Estimated by a model fitted to DFT

Zr₂Ni(101) on AgCuS(100) by ML-r2SCAN+rVV10 (remark: this method failed a lab check: work of separation) → work of separation 2.99 J/m²
Fm-3m MnO(100) on P63cm YInO3(10-10) by ML-r2SCAN+rVV10 → work of separation 1.48 J/m²
PdTe(0001) on Nb₅Se₄(100) by ML-r2SCAN+rVV10 → work of separation 1.23 J/m²
P63/mmc Tc(0001) on R-3c TeO3(01-12) by ML-r2SCAN+rVV10 (remark: this method failed a lab check: work of separation) → work of separation 4.86 J/m²